Estimated by a model fitted to DFT

| compound | space group | case | functional | remark | result |
|---|---|---|---|---|---|
| Si (silicon) | - | Te on a lattice site neighboring a Mn interstitial | ML-HSE | shallow levels aren't counted | (2+/+) double donor level above the valence band 0.3 eV |
| zircon-type hafnium silicate | - | Fe interstitial neighboring a H interstitial | ML-estimated HSE | shallow levels aren't counted | (2+/+) double donor level above the valence band 3.31 eV |
| Ge (germanium) | - | Au on a lattice site neighboring Au on a lattice site | ML-predicted HSE | shallow levels aren't counted | (0/−) acceptor level above the valence band 0.29 eV |
| wurtzite GaN | P63mc | Nb on Ga's site next to Y on Ga's site | ML-HSE | shallow levels aren't counted | (2+/+) double donor level above the valence band 2.1 eV |
| ferroelectric orthorhombic hafnium oxide | - | substitutional Be impurity at the Hf site neighboring a H interstitial | ML-HSE | shallow levels aren't counted | (2+/+) double donor level above the valence band 0.62 eV |
| anatase TiO2 | I41/amd | As on O's site next to Ga on Ti's site | surrogate HSE | shallow levels aren't counted | (4+/2+) transition level above the valence band 2.45 eV |
| Si2N2O | Cmc21 | K on Si's site next to interstitial Ni | ML-predicted HSE | shallow levels aren't counted | (−/2−) double acceptor level above the valence band 3.1 eV |
| 4H-silicon carbide | - | substitutional Cl impurity at the Si site neighboring a substitutional Ga impurity at the Si site | surrogate HSE | shallow levels aren't counted | (+/0) donor level above the valence band 1.69 eV |
| InGaZnO$_4$ (IGZO) | P2/m, #10 | substitutional Ge impurity at the Zn site neighboring a substitutional Mn impurity at the In site, ordered alloy structure | ML-predicted HSE | shallow levels aren't counted | (3+/2+) triple donor level above the valence band 0.28 eV |
| zinc-blende SiGe | F-43m | As on Ge's site next to P on Si's site, an ordered alloy | ML-estimated HSE | shallow levels aren't counted | (+/0) donor level above the valence band 0.61 eV |
| cubic boron arsenide | - | Fe interstitial neighboring an O interstitial | ML-predicted HSE | shallow levels aren't counted | (+/0) donor level above the valence band 0.97 eV |
| Cu$_2$O (cuprous oxide) | Pn$\bar{3}$m, #224 | substitutional S impurity at the O site neighboring a vacancy on the Cu sublattice | ML-HSE | shallow levels aren't counted | (+/0) donor level above the valence band 0.58 eV |
| 2H-tungsten diselenide | - | substitutional P impurity at the Se site neighboring a substitutional P impurity at the W site | ML-predicted HSE | shallow levels aren't counted | (−/2−) double acceptor level above the valence band 0.87 eV |
| bixbyite indium oxide | Ia$\bar{3}$, #206 | substitutional Be impurity at the In site neighboring a substitutional Sn impurity at the In site | ML-estimated HSE | shallow levels aren't counted | (+/0) donor level above the valence band 0.86 eV |
| AlN (aluminum nitride) | - | substitutional Mg impurity at the Al site neighboring a C interstitial | surrogate HSE | shallow levels aren't counted | (+/0) donor level above the valence band 2.23 eV |
| monoclinic ZrO2 | P21/c | C on Zr's site next to Sn on Zr's site | ML-HSE | shallow levels aren't counted | (2+/+) double donor level above the valence band 0.53 eV |